Calculated results with some random noise added

When the Ca-La pair (Ca(Zr)–La(Zr)) in monoclinic ZrO2 (space group No. 14) is calculated with approximate hybrid DFT (HSE06) (remark: the host may rearrange around Ca_Zr–La_Zr(-1)), the charge-state transition level (-3/-1) referenced to the VBM is 1.8 eV.
When K(i) diffusion in orthorhombic Si2N2O (charge state +1) is calculated with approximate DFT (r2SCAN), the migration barrier along [0 0 1] is 0.88 eV.